Surrogate-model predictions

[estimated HSE06] HfO2 in Pca21, Li_Hf-W_Hf pair: Fermi-level-dependent binding energy at the host's own trapped hole's level = 0.14 eV